Estimates from a network trained on simulations for possibly hypothetical materials (not first-principles results)

When YRh2/beryllium telluride (110) is calculated with ML-DFT (r2SCAN), the interface energy is 0.0 J/m².
We ran ML-DFT (r2SCAN) on TiRe/Ga2AsP(001) and found that its interface energy is 0.4 J/m².
We ran ML-DFT (r2SCAN) on Hf2Ga3/diamond(110) and found that its interface energy is 3.5 J/m².
We ran ML-DFT (r2SCAN) on scandium monoselenide/indium phosphide (100) and found that its interface energy is -0.1 J/m².